Estimated by a model fitted to DFT

formula, method, remark, work of separation [J/m²]
Pd(001)/B-terminated Ta₂B(001) stack, estimated r²SCAN+rVV10, "this method has passed no lab check, and failed one on pairs that react", 4.6
orthorhombic NiGe(001) with a tetragonal Ta₅Si₃(211) overlayer, estimated r²SCAN+rVV10, -, 3.46
triclinic HfZrO₄(001) [baddeleyite (001)] with a wurtzite-derived Zn₂PN₃(100) overlayer, estimated r²SCAN+rVV10, -, 2.11
Fm-3m LaTe(100) on Cc Ga2Se3(010), estimated r²SCAN+rVV10, this method failed a lab check: work of separation, 1.37
R-3m Al4C3(0001) on P63/mmc InGaO3(0001), estimated r²SCAN+rVV10, -, 1.29
CuAu-I-type MnPt(110) with a cubic Ir(111) overlayer, estimated r²SCAN+rVV10, -, 4.62
orthorhombic perovskite GdGaO₃(100) with a cubic SrN₂O₆(100) overlayer, estimated r²SCAN+rVV10, -, 0.98
tetragonal Bi₂O₂Se(103) with a body-centered cubic V(110) overlayer, estimated r²SCAN+rVV10, this method failed a lab check: work of separation, 3.4